Estimates for ideal, clean interfaces

With ML-predicted r2SCAN+rVV10, we obtain for Nb5Ge3(101) deposited on B6P(01-12) (remark: this method failed a lab check: work of separation) a work of separation per unit area of 3.66 J m-2.
Calculations on InTe(111) deposited on Ga(001) with ML-predicted r2SCAN+rVV10 yield a work of separation per unit area of 1.06 J m-2.
With ML-predicted r2SCAN+rVV10, we obtain for Ba2ZnAs2(010) deposited on V2O5(001) a work of separation per unit area of 1.47 J m-2.
With ML-predicted r2SCAN+rVV10, we obtain for R-3m LiRhO2(10-14) on I-42d AgInS2(101) a work of separation per unit area of 1.11 J m-2.